Machine-learning estimates, not calculations

[ML-predicted hybrid DFT (HSE06)] GaN, Hf–Ge complex (Hf_Ga–Ge_Ga) (remark: shallow levels aren't counted): (0/2+) thermodynamic transition level above the valence band edge = 3.19 eV
[estimated hybrid DFT (HSE06)] α-quartz SiO2 (P3221), As on Si's site next to Re on Si's site (remark: shallow levels aren't counted): (2-/-) thermodynamic transition level above the valence band edge = 7.08 eV
[surrogate hybrid DFT (HSE06)] 4H-SiC (P6_3mc), Sc–I complex (Sc_Si–I_C) (remark: shallow levels aren't counted): (+/2+) thermodynamic transition level above the valence band edge = 2.33 eV
[surrogate hybrid DFT (HSE06)] cubic Sc2O3 (Ia-3), pair made of interstitial vanadium and Sc-site Na (remark: shallow levels aren't counted): (+/2+) thermodynamic transition level above the valence band edge = 0.29 eV